Calculated results with some random noise added

Calculations on C on O's site next to Hf on Ga's site in beta-Ga2O3 (C2/m) with approximate DFT-HSE06 (remark: C_O–Hf_Ga(+5) may not be converged; the host may rearrange around C_O–Hf_Ga(+5)) yield a binding energy Eb (C(O)^{+4} + Hf(Ga)^{+1} -> (C(O)–Hf(Ga))^{+5}, > 0 is attractive) of -2.04 eV. With approximate DFT-HSE06, we obtain for C on Al's site next to interstitial H in α-Al2O3 (R-3c) (remark: C_Al–H_i(-2) has rearranged away from the named sites; the host may rearrange around C_Al–H_i(-3)) a (-3/-2) charge transition level above the VBM of 6.2 eV. With approximate DFT-HSE06, we obtain for the hydrogen-lanthanum pair (H(i)–La(Zr)) in baddeleyite (ZrO2) (remark: the host may rearrange around La_Zr–H_i(+2); the host may rearrange around La_Zr(+1)) a binding energy Eb (La(Zr)^{+1} + H(i)^{+1} -> (La(Zr)–H(i))^{+2}, > 0 is attractive) of 0.05 eV. Calculations on the lanthanum-gallium pair (La(Hf)–Ga(Hf)) in ordered Hf0.5Zr0.5O2 (Pc) (ordered alloy) with approximate DFT-HSE06 (remark: the host may rearrange around Ga_Hf–La_Hf(+1); a lower state of Ga_Hf–La_Hf(+1) may be missing; the host may rearrange around Ga_Hf–La_Hf(0)) yield a (0/+1) charge transition level above the VBM of -0.16 eV. Calculations on the nitrogen-magnesium pair (N(O)–Mg(Hf)) in polar orthorhombic HfO2 (Pca21) with approximate DFT-HSE06 (remark: the host may rearrange around Mg_Hf–N_O(0)) yield a (0/+2) charge transition level above the VBM of 1.64 eV. Calculations on the hydrogen-oxygen pair (H(i)–O(N)) in wurtzite AlN (P63mc) with approximate DFT-HSE06 yield a binding energy Eb (O(N)^{+1} + H(i)^{-1} -> (O(N)–H(i))^{0}, > 0 is attractive) of 0.7 eV. With approximate DFT-HSE06, we obtain for the germanium-fluorine pair (Ge(In)–F(O)) in bixbyite In2O3 a binding energy Eb (neutral pair from neutral constituents, > 0 is attractive) of 0.22 eV. With approximate DFT-HSE06, we obtain for interstitial N in wurtzite GaN (P63mc) a (+1/+2) charge transition level above the VBM of 0.28 eV. Calculations on diffusion of interstitial hydrogen in 3C-SiC (1+ charge state) with approximate DFT-r2SCAN yield an Em (3D) of 0.59 eV. With approximate DFT-HSE06, we obtain for the vacancy-titanium pair (V(Si)–Ti(Hf)) in hafnon (HfSiO4) (remark: Ti_Hf–v_Si(-4) may not be converged; Ti_Hf–v_Si can rearrange into a lower defect) a (-4/-3) charge transition level above the VBM of 3.03 eV. With approximate DFT-HSE06, we obtain for diffusion of interstitial potassium in α-quartz SiO2 (1+ charge state) an Em along [0 0 1] of 0.43 eV. Calculations on the molybdenum-chlorine pair (Mo(W)–Cl(S)) in 2H-WS2 with approximate DFT-HSE06 (remark: at or just beyond a band edge in HSE06) yield a (-1/0) charge transition level above the VBM of 1.68 eV. Calculations on the tantalum-chlorine pair (Ta(Mo)–Cl(S)) in 2H-MoS2 (P63/mmc) with approximate DFT-HSE06 yield a binding energy Eb (neutral pair from neutral constituents, > 0 is attractive) of 1.84 eV. With approximate DFT-HSE06, we obtain for Pt on Si's site next to Sb on Si's site in diamond cubic Si (Fd-3m) a (-1/0) charge transition level above the VBM of 1.03 eV. Calculations on diffusion of interstitial magnesium in fluorite-type CaF2 (2+ charge state) with approximate DFT-HSE06 yield an Em (3D) of 2.02 eV. With approximate DFT-HSE06, we obtain for the hydrogen-fluorine pair (H(i)–F(O)) in α-SnO (P4/nmm) a binding energy Eb (neutral pair from neutral constituents, > 0 is attractive) of 0.97 eV. With approximate DFT-r2SCAN, we obtain for Ta migration by the interstitial mechanism in Sc2O3 (Ia-3) (bixbyite, charge +5) (remark: r2SCAN's barrier changed by -0.33 eV from the smaller supercell to the larger, so it may not be converged in the cell's size) an Em (3D) of 3.14 eV. With approximate DFT-r2SCAN, we obtain for diffusion of interstitial chlorine in diamond-cubic C (1+ charge state) an Em (3D) of 0.55 eV. With approximate DFT-HSE06, we obtain for an oxygen–beryllium divacancy (V(O)–V(Be)) in bromellite (BeO) a binding energy Eb (Fermi level in the middle of the gap, > 0 is attractive) of 2.2 eV. Calculations on Ta migration by the interstitial mechanism in CdTe (F-43m) (zinc-blende, charge +2, unpaired electrons: 3) with approximate DFT-r2SCAN (remark: The search reached its limit of time before it had tried every likely hop, so a lower path is likelier than usual; If the spin changes on the way, to 1 unpaired electrons, the barrier in r2SCAN could be as low as 0.87 eV) yield an Em (3D) of 0.95 eV. Calculations on diffusion of nickel-site chromium via nickel vacancies in orthorhombic NiSi with approximate DFT-r2SCAN yield an Em along [0 1 0] of 2.49 eV. With approximate DFT-r2SCAN, we obtain for diffusion of interstitial hafnium in rhombohedral LaAlO3 (4+ charge state) (remark: In r2SCAN a form with the displaced host atom further from the guest, or the host further rearranged, lies up to 0.5 eV below the lowest compact form) an Em (3D) of 3.1 eV. With approximate DFT-HSE06, we obtain for the vacancy-germanium pair (V(La)–Ge(La)) in A-La2O3 (remark: the host may rearrange around Ge_La–v_La(0); Ge_La–v_La can rearrange into a lower defect) a (-2/0) charge transition level above the VBM of 1.27 eV. With approximate DFT-HSE06, we obtain for the vacancy-boron pair (V(N)–B(N)) in h-BN (P63/mmc) (remark: B_N–v_N(-1) has rearranged away from the named sites) a binding energy Eb (B(N)^{-1} + V(N)^{0} -> (B(N)–V(N))^{-1}, > 0 is attractive) of 1.87 eV. With approximate DFT-r2SCAN, we obtain for diffusion of titanium-site molybdenum via titanium vacancies in C54 TiSi2 (remark: In r2SCAN the search met a form with two or more host atoms on other elements' sites, 1.2 eV under the path's top) an Em (3D) of 4.97 eV. Calculations on a tellurium divacancy (V(Te)–V(Te)) in sphalerite ZnTe with approximate DFT-HSE06 (remark: v_Te–v_Te can rearrange into a lower defect) yield a (+2/+4) charge transition level above the VBM of -0.05 eV. Calculations on Cd on Ga's site next to Si on Ga's site in zinc-blende GaP (F-43m) with approximate DFT-HSE06 yield a binding energy Eb (neutral pair from neutral constituents, > 0 is attractive) of 3.02 eV. With approximate DFT-HSE06, we obtain for the tin-aluminum pair (Sn(Ge)–Al(Ge)) in Ge-I a binding energy Eb (neutral pair from neutral constituents, > 0 is attractive) of -0.17 eV.